Properties predicted by machine learning for real and hypothetical materials.

compound & functional & remark & electron barrier [eV] \\
\hline
Y2C in contact with O-terminated diamond(001) & ML-r2SCAN with HSE06 band edges & this method failed a lab check & 3.92 \\
Pt2Sn3 in contact with CdSe(10-10) & ML-r2SCAN with HSE06 band edges & this method failed a lab check & 0.04 \\
Nb3Ge in contact with InAlAs2(001) & ML-r2SCAN with HSE06 band edges & this method failed a lab check & 0.58 \\
YIn in contact with AlGaN2(0001) & ML-r2SCAN with HSE06 band edges & this method failed a lab check & 1.39 \\
Pt3In in contact with ZnSe(001) & ML-r2SCAN with HSE06 band edges & this method failed a lab check & 1.20 \\
PtIn2 in contact with Si(111), with interfacial C & ML-r2SCAN with HSE06 band edges & this method failed a lab check & 0.72 \\
Ag3Sn in contact with BeTe(110) & ML-r2SCAN with HSE06 band edges & this method failed a lab check & 1.87 \\
Ti3Pd5 on InP(110) & ML-r2SCAN with HSE06 band edges & this method failed a lab check & 0.30 \\
V2H in contact with ZnO(000-1) & ML-r2SCAN with HSE06 band edges & this method failed a lab check & 0.15 \\
ZrZn on SiGe(001) & ML-r2SCAN with HSE06 band edges & this method failed a lab check & 0.47 \\
TiPt8 in contact with ZnO(10-10) & ML-r2SCAN with HSE06 band edges & this method failed a lab check & -0.03 \\
Nb3Ir in contact with ZnO(0001) & ML-r2SCAN with HSE06 band edges & this method failed a lab check & -0.66 \\
Ni2Si in contact with AlGaN2(0001) & ML-r2SCAN with HSE06 band edges & this method failed a lab check & 1.95 \\
ErPt2 in contact with Ge(110) & ML-r2SCAN with HSE06 band edges & this method failed a lab check; 4f levels left out & 0.55 \\
Pt2Ga3 in contact with AlGaAs2(110) & ML-r2SCAN with HSE06 band edges & this method failed a lab check & 1.03 \\
CaPb3 in contact with 4H-SiC(0001) & ML-r2SCAN with HSE06 band edges & this method failed a lab check & 1.44 \\